According to ML-DFT-r2SCAN, a neutral copper monovacancy (V_{Cu}) in SnBe₁₉CuGe₁₉N₄₀ [P1] (copper-rich environment) has a defect formation enthalpy ΔHf of 2.87 eV.
At the ML-DFT-r2SCAN level, Co₃Sc₂ [Immm] shows a compression modulus of 118 GPa.
At the ML-DFT-r2SCAN level, Al₃Ga₂Zn₂ [P-1] shows a compression modulus of 75 GPa.
At the ML-HSE06 with spin–orbit coupling level, In0.1875Al0.8125As0.8125Sb0.1875/In0.4375Al0.5625As0.875Sb0.125 on In0.82Al0.18As(001) (remark: this method failed a lab check) shows a conduction band step from In₀.₁₈₇₅Al₀.₈₁₂₅As₀.₈₁₂₅Sb₀.₁₈₇₅ to In₀.₄₃₇₅Al₀.₅₆₂₅As₀.₈₇₅Sb₀.₁₂₅ of -0.32 eV.